Calculated results with some random noise added

{"formula": "AlN", "case": "Ag on interstitial sites with charge +1, wurtzite", "xc": "approximate r2SCAN", "diffusion barrier (within the (0 0 1) plane) [eV]": 0.72}